ML-r²SCAN gives K3BaNa4NpO8 (P3m1) an electron mass (along c) of 42 m_e.